Values estimated by a neural network for possibly hypothetical materials (not simulated directly):

Q: What does ML-r²SCAN give for BaPdAg11 (C2/m)?
A: The plasma frequency is 4.95 eV.

Q: What does ML-r²SCAN give for tetragonal CaCo2N2 (I4/mcm)?
A: The plasma frequency is 2.08 eV.

Task: estimate the ML-r²SCAN result for cubic RhHfAl4 (F-43m).
Answer: plasma frequency 2.94 eV

Q: What does ML-r²SCAN give for CaAu2Sc (Cmcm)?
A: The plasma frequency is 3.75 eV.